Estimates for ideal, clean interfaces

| compound | functional | remark | work of separation [J/m^2] |
|---|---|---|---|
| I4/mmm zirconium trialuminide (001)/I-42d zinc tin arsenide (110) | ML-estimated r2SCAN+rVV10 | this method failed a lab check: work of separation | 1.45 |
| C2/m tantalum diantimonide (001)/Fm-3m rhodium (100) | ML-estimated r2SCAN+rVV10 | - | 4.63 |